Properties predicted by machine learning for known or invented materials (not calculations):

ML-r2SCAN run on orthorhombic Mg2Ga8AgIr (Pmm2) finished: intensity reflection coefficient at 450 nm = 69.0 %
ML-r2SCAN run on cubic Pt3PbC (Pm-3m) finished: intensity reflection coefficient at 450 nm = 51.9 %
ML-r2SCAN+rVV10 run on trigonal Ba3Cu2Zn2Sb4 (P-3m1) finished: intensity reflection coefficient at 450 nm = 43.1 %
ML-r2SCAN run on orthorhombic Ti3PN (Cmcm) finished: intensity reflection coefficient at 450 nm = 48.6 %
ML-r2SCAN run on rhombohedral Sc4Hf3ZrN8 (R-3m) finished: intensity reflection coefficient at 450 nm = 20.6 %
ML-r2SCAN run on orthorhombic Cr2RhCu (Immm) finished: intensity reflection coefficient at 450 nm = 58.1 %
ML-r2SCAN run on orthorhombic Ti3RhPdSn3 (Pca2_1) finished: intensity reflection coefficient at 450 nm = 49.0 %
ML-r2SCAN run on hexagonal Mn2V5Co30Mo3 (P-6m2) finished: intensity reflection coefficient at 450 nm = 65.4 %
ML-r2SCAN run on HfTi2Tc (Immm) finished: intensity reflection coefficient at 450 nm = 54.3 %
ML-r2SCAN run on orthorhombic AcY2Ge4 (Immm) finished: intensity reflection coefficient at 450 nm = 45.6 %
ML-r2SCAN run on monoclinic GdZnIn2 (C2/m) finished: intensity reflection coefficient at 450 nm = 61.1 %
ML-r2SCAN run on hexagonal NiAl6Si2 (P-62m) finished: intensity reflection coefficient at 450 nm = 71.3 %